Learned estimates of DFT results for materials that may not exist

At the ML model of the study of a defect (r2SCAN, against HSE06's band edges) level, Mg at an interstitial site (Mg_i) in InGa7As8 (F-43m) (remark: further charges may be stable) shows a defect formation energy for a midgap Fermi level, minimized over the allowed atomic chemical potentials of 1.55 eV. At the ML-r²SCAN level, Mo2ON2 (P63/m) shows an enthalpy of formation of -0.88 eV/atom. According to ML-r2SCAN, quasi-harmonic to first order, ThAl2Si2 (P-3m1) has an average linear CTE at 300 K (r2SCAN) of 9.1 ppm/°C. At the ML-PBEsol level, a (0001)-oriented Sr3Nb2O8 surface (R-3m) shows an ionization potential (IP) of 4.64 eV. According to ML-r²SCAN, a (100)-oriented Al31FeSb16P16 surface (C2) has an E_surf of 0.89 J/m2. According to ML-HSE06+SOC, the InAs0.75P0.25/In0.5Al0.125Ga0.375As interface (substrate: InP(001)) (remark: this method failed a lab check) has a CBO (In0.5Al0.125Ga0.375As − InAs0.75P0.25) of 0.17 eV. At the ML-LDA level, a (105)-oriented MnFe surface (Imma) shows a work function Φ of 5.11 eV. According to ML-r2SCAN+rVV10, Cr5Ga4Se14 (C2/m) has a predicted VBM–CBM gap of 0.00 eV. At the ML-r²SCAN level, Ca6CeO8 (Fm-3m) (temperature: 300) shows a Tr(κ_L)/3 of the isotopically pure material at 300 K (BTE, r2SCAN functional) of 6.0 W/m·K. According to ML-r²SCAN, a dilute Zn impurity in fcc aluminum has a solution enthalpy referenced to the pure solute element of 0.18 eV. At the ML-HSE06 level, Ca2LaPaN4 (P2/m) shows a predicted VBM–CBM gap of 1.88 eV. At the ML-r2SCAN+U level, a (001)-oriented MgZnMnSiO6 surface (Cmce) (from the bulk band edges) shows an ionization potential (IP) of 7.10 eV.